Surrogate-model predictions

With estimated r²SCAN+rVV10, we obtain for ZrSi2 (010) (Cmcm) grown on ZnS (100) (F-43m) (remark: this method failed a lab check: work of separation) a separation work of 2 J/m2.

With estimated r²SCAN+rVV10, we obtain for Mo3Si (110) (Pm-3n) grown on PrCd (110) (Pm-3m) a separation work of 3.1 J/m2.

Calculations on HfRu (100) (Pm-3m) grown on LuIr2 (111) (Fd-3m) with estimated r²SCAN+rVV10 yield a separation work of 5.1 J/m2.

Calculations on FePt (100) (P4/mmm) grown on GaSe (0001) (P-6m2) with estimated r²SCAN+rVV10 (remark: this method failed a lab check: work of separation) yield a separation work of 0.8 J/m2.